Ge42Si16Se32S10 glass
functional: ML-r²SCAN+D3
remark: a learned potential made the glass
E_form: -0.1 eV per atom

NaBiMnCl6 [P-31c]
functional: ML-r²SCAN+U+rVV10
estimated band gap: 4.0 eV

InPt4Zn2Ge [P4/mmm, tetragonal]
functional: ML-r2SCAN
plasma energy: 6.8 eV

Nb3Ru4Si [Cmmm]
functional: ML-r2SCAN
bulk modulus B0: 258 GPa